Mg3Ta2O8 [C2/c]
functional: ML-r²SCAN
remark: without LO-TO splitting
highest zone-center phonon: 839 cm-1

Al0.68B0.32O1.5 glass
functional: ML-r²SCAN
remark: a learned potential made the glass
static dielectric constant: 6.9

monoclinic Mg2VN3 (magnesium vanadium nitride) [C2/c], vanadium vacancy defect (Va(V)), at the chemical potential limit most favorable to the defect
functional: ML-r2SCAN with HSE06 band edges
remark: further charges may be stable
formation energy with Fermi level in mid gap: 5.6 eV

tetragonal ZnCdGe2P4 [I-4], vanadium substitutional on Zn
functional: ML-r2SCAN with HSE06 band edges
remark: further charges may be stable
transition level above valence band (0/-1): 1.7 eV

TbZnSb2 [P4/nmm]
functional: ML-r²SCAN
formation energy: -0.7 eV/atom

rhombohedral Sr12Zr9Mo2O36 (strontium zirconium molybdenum oxide) [R-3m]
functional: ML-r²SCAN
shear modulus: 87 GPa

BaIn3Au30F2 [Cmcm]
functional: ML-r²SCAN
shear modulus: 18 GPa

glassy Al8B28Hf41Ta23
functional: ML-r²SCAN
remark: a learned potential made the glass
density: 12.5 g/cm³

ZnO/Al0.75In0.25N, coherently strained to (0001)-oriented Al0.1875Ga0.8125N
functional: ML-HSE06 + SOC
remark: this method failed a lab check
hole barrier from the first layer into the second: 0.3 eV

tetragonal Rb2TlNpO6 (rubidium thallium neptunium oxide) [I4/mmm]
functional: ML-r²SCAN
hole mass: 2.4 m_e

tetragonal Ga4Ge2SeS [I4/m], Ge self-interstitial (Ge(i))
functional: ML-HSE
remark: further charges may be stable
transition level above valence band (+1/0): 0.8 eV

triclinic La2NiTcO6 (lanthanum nickel technetium oxide) [P-1]
functional: ML-r2SCAN+U
remark: without LO-TO splitting
highest zone-center phonon: 698 cm-1

La5Ru2Sn [I4/mcm]
functional: ML-r²SCAN
estimated band gap: 0.0 eV

tetragonal ordered Sr0.25Ca0.75Ga(101) slab [P4/mmm]
functional: ML-r²SCAN
surface energy: 0.8 J/m2

monoclinic Cr4O5F2 [P2/m]
functional: ML-HSE
estimated band gap: 3.8 eV

tetragonal intermetallic PdIn3(001) slab [I4/mmm]
functional: ML-r²SCAN
work function: 4.1 eV